{"formula": "intermetallic Y2Mg2Ru", "sg": "I4/mmm, tetragonal", "case": "(1 0 4) surface", "xc": "ML-r2SCAN+rVV10", "vacuum work function [eV]": 3.38}
{"formula": "amorphous C25Si31B25H19 at 1.775 g/cm³", "xc": "ML-r2SCAN+rVV10", "remark": "a learned potential made the glass", "formation energy relative to the pure elements [eV atom⁻¹]": 0.26}